Estimates from a network trained on simulations for real and hypothetical materials:

ML-DFT-HSE06 run on KMoSe₄Ta [P1, #1] finished: refractive index = 2.95